Estimates from a network trained on simulations for possibly hypothetical materials.

At the ML-r²SCAN+rVV10 level, ScCoNi3As4 [P21/c] shows a predicted electronic band gap of 0.00 eV.